Machine-learning estimates, not calculations

alpha-BeO, C_{Be}-H_{i} associate by estimated HSE06 -> binding energy (positive if they attract) (C_Be(+2) + H_i(+1) → C_Be–H_i(+3)) -0.98 eV
tetragonal O3SrTi, Co_{i}-H_{i} associate by estimated HSE06 -> binding energy (positive if they attract) (Fermi level at mid-gap) -0.04 eV
zinc-blende GeSi, Ga_{Si}-Pt_{Ge} associate, alloy in an ordered configuration by estimated HSE06 -> binding energy (positive if they attract) (Ga_Si(-1) + Pt_Ge(+1) → Ga_Si–Pt_Ge(0)) 0.64 eV
HfO2 in Pca21, Se on O's site next to interstitial F by ML-estimated HSE06 -> binding energy (positive if they attract) (between neutral defects) 1.12 eV
BN in F-43m, Re on B's site next to a vacancy of B by ML-HSE06 -> binding energy (positive if they attract) (Re_B(+1) + v_B(-2) → Re_B–v_B(-1)) 4.07 eV
zincite (OZn), C_{Zn}-Be_{i} associate by ML-predicted HSE06 -> binding energy (positive if they attract) (C_Zn(0) + Be_i(+2) → C_Zn–Be_i(+2)) 1.72 eV
hafnon (HfO4Si), Ag_{Hf}-Ti_{Hf} associate by estimated HSE06 -> binding energy (positive if they attract) (Ag_Hf(-1) + Ti_Hf(0) → Ag_Hf–Ti_Hf(-1)) 0.29 eV
cubic Cu2O in Pn-3m, Cl_{O}-N_{O} associate by ML-predicted HSE06 -> binding energy (positive if they attract) (Cl_O(-1) + N_O(-1) → Cl_O–N_O(-2)) -0.34 eV
c-Si, Ag_{Si}-Cr_{i} associate by surrogate HSE06 -> binding energy (positive if they attract) (Ag_Si(-1) + Cr_i(+1) → Ag_Si–Cr_i(0)) 1.41 eV
alpha-Ge, Co_{i}-F_{i} associate by estimated HSE06 -> binding energy (positive if they attract) (Co_i(+1) + F_i(-1) → Co_i–F_i(0)) 0.52 eV
HfZrO4 in Pc, Si on O's site next to Zn on Zr's site, an ordered alloy by estimated HSE06 -> binding energy (positive if they attract) (Si_O(+6) + Zn_Zr(-1) → Si_O–Zn_Zr(+5)) 3.25 eV
rutile O2Ti, S_{O}-Si_{O} associate by estimated HSE06 -> binding energy (positive if they attract) (S_O(0) + Si_O(+2) → S_O–Si_O(+2)) 0.81 eV
theta-Al2O3 in C2/m, Be on Al's site next to K on Al's site by ML-HSE06 -> binding energy (positive if they attract) (Be_Al(0) + K_Al(0) → Be_Al–K_Al(0)) 1.52 eV
bixbyite In2O3 in Ia-3, Al_{In}-Si_{O} associate by ML-HSE06 -> binding energy (positive if they attract) (Fermi level at the conduction band's bottom) 0.38 eV
zinc-blende InP in F-43m, interstitial Cl next to interstitial Na by ML-predicted HSE06 -> binding energy (positive if they attract) (Fermi level at mid-gap) 0.21 eV
beta-Ga2O3, In_{Ga}-C_{i} associate by estimated HSE06 -> binding energy (positive if they attract) (In_Ga(0) + C_i(0) → In_Ga–C_i(0)) 0.12 eV
3C-SiC in F-43m, interstitial K next to interstitial N by ML-estimated HSE06 -> binding energy (positive if they attract) (Fermi level at the conduction band's bottom) 1.36 eV
2H-Se2W in P63/mmc, Mo_{W}-Mo_{W} associate by surrogate HSE06 -> binding energy (positive if they attract) (between neutral defects) -0.16 eV
CuAu-I ordered As2GaIn, Ge_{In}-Si_{In} associate, alloy in an ordered configuration by ML-HSE06 -> binding energy (positive if they attract) (Ge_In(+1) + Si_In(+1) → Ge_In–Si_In(+2)) -0.34 eV
orthorhombic N2OSi2 in Cmc21, Al_{Si}-Fe_{Si} associate by ML-predicted HSE06 -> binding energy (positive if they attract) (Al_Si(0) + Fe_Si(0) → Al_Si–Fe_Si(0)) 0.51 eV
ZrSiO4 in I41/amd, Be on Si's site next to a vacancy of O by ML-predicted HSE06 -> binding energy (positive if they attract) (between neutral defects) 6.99 eV
wurtzite GaN in P63mc, Si on Ga's site next to interstitial Cu by estimated HSE06 -> binding energy (positive if they attract) (Si_Ga(+1) + Cu_i(-1) → Si_Ga–Cu_i(0)) 0.83 eV
α-quartz O2Si, C_{O}-Si_{O} associate by ML-estimated HSE06 -> binding energy (positive if they attract) (C_O(-2) + Si_O(-2) → C_O–Si_O(-4)) -1.25 eV
hexagonal La2O3 in P-3m1, Sr on La's site next to interstitial Ni by ML-estimated HSE06 -> binding energy (positive if they attract) (Sr_La(-1) + Ni_i(-2) → Sr_La–Ni_i(-3)) 0.03 eV